Estimates from a network trained on simulations for real and hypothetical materials (not calculations):

crystal, symmetry, system, theory, remark, transition level above valence band (+1/0) [eV]
rhombohedral InLuN₂, R-3m, point defect Vac_N, ML-r2SCAN+rVV10 with HSE06 band edges, further charges may be stable, 2.4
monoclinic Co₅NaS₈, C2/m, point defect S_Co, ML-r2SCAN+rVV10 with HSE06 band edges, further charges may be stable, 0.7
rhombohedral ordered Mg₀.₅Cd₀.₅S, R3m, point defect S_Cd, ML-r2SCAN+rVV10 with HSE06 band edges, further charges may be stable, 0.9
rhombohedral chromium trifluoride (CrF₃), R-3c, point defect Crᵢ, ML-hybrid DFT (HSE06), further charges may be stable, 4.2
cubic ordered Ga₀.₂₅Al₀.₇₅N, P-43m, point defect Be_Ga, ML-r2SCAN with HSE06 band edges, further charges may be stable, 0.4
orthorhombic Ag₂BKO₃, Pmmn, point defect N_O, ML-DD-RSH-CAM, further charges may be stable, 0.5
BaMg2Bi2, P-3m1, La on Ba's site, ML-hybrid DFT (HSE06), further charges may be stable, 1.1
orthorhombic N₄Sr₃W, Pmn2₁, point defect La_Sr, ML-r2SCAN with HSE06 band edges, further charges may be stable, 2.9
rhombohedral AgGa₄Li₃Se₈, R-3, point defect Agᵢ, ML-r2SCAN with HSE06 band edges, further charges may be stable, 2.2
tetragonal ordered MgSn₀.₅Si₀.₅As₂, I-4, point defect P_Si, ML-r2SCAN+rVV10 with HSE06 band edges, further charges may be stable, 1.5
Cd3BeS4, P-43m, Ti on Be's site, ML-hybrid DFT (HSE06), further charges may be stable, 2.3
monoclinic Ba₃P₂Se₈, P2₁/c, point defect Br_Se, ML-DD-RSH-CAM, further charges may be stable, 1.4
Ta2Pt3Se8, Pbam, Br on Se's site, ML-r2SCAN with HSE06 band edges, further charges may be stable, 1.0
hexagonal CuGeLa₃S₇, P6₃, point defect Fe_Cu, ML-r2SCAN with HSE06 band edges, further charges may be stable, 1.9
triclinic aluminum orthovanadate (AlVO₄), P-1, point defect Si_Al, ML-hybrid DFT (HSE06), further charges may be stable, 3.5
monoclinic AsIn₃P₂, Cc, point defect Se_P, ML-hybrid DFT (HSE06), further charges may be stable, 1.1